Output of a DFT surrogate for possibly hypothetical materials:

formula  space group  case  method  remark  result
hexagonal LiO(10-10)/orthorhombic MgTe2O5(010)  -  -  ML-r2SCAN+rVV10 with HSE06 band edges  -  valence band discontinuity ΔEv (positive if higher in the film) 0.7 eV
Ge6Mg7Nd4  C2/m  -  ML-r2SCAN meta-GGA  -  intraband plasma frequency 2.2 eV
1L-h-BN supported on Td-WTe2  -  -  ML-r2SCAN+rVV10 with HSE06 band edges  this method failed a lab check  Schottky barrier height for electrons 3.5 eV
Tl3Zr on amorphous ZrO2  -  -  ML-r2SCAN meta-GGA  a learned potential made the glass; this method failed a lab check  eWF 3.7 eV
Mo impurity in Co at T = 650 K  -  -  ML-r2SCAN meta-GGA  -  free energy change per solute atom on segregation from the bulk to grain boundaries -0.3 eV
AlLaO3  Pnma  V_O migration, ion charge: -2, path: the easiest  ML-r2SCAN on a learned potential's paths  -  migration barrier 0.5 eV
Mo  Im-3m  single scandium impurity atom  ML-r2SCAN meta-GGA  -  enthalpy of dissolution of the solute from its elemental form -0.1 eV
ordered CuIn0.5Al0.5Se0.5S1.5  P1  Co incorporated on the Al sublattice (Co_Al)  an ML model of the study of a defect (r2SCAN, against HSE06's band edges)  further charges may be stable  defect formation energy E_f (EF at midgap, most favorable chemical potentials) 0.2 eV
B6Br  R-3m  -  ML-r2SCAN, quasi-harmonic to first order  -  mean linear thermal expansion coefficient at 300 K from r2SCAN 6 10⁻⁶/K
orthorhombic Ag3Sn(001)/hexagonal LiO(0001) Schottky contact  -  -  ML-r2SCAN+rVV10 with HSE06 band edges  this method failed a lab check  Schottky barrier height for electrons 3.2 eV
N4Ni5O  Fd-3m  neutral N vacancy (V_N), N-rich growth conditions  ML-r2SCAN meta-GGA  -  formation enthalpy -0.1 eV
RbSeS4  P43212  -  ML-r2SCAN meta-GGA  -  electronic dielectric permittivity εel (r2SCAN meta-GGA) 4.4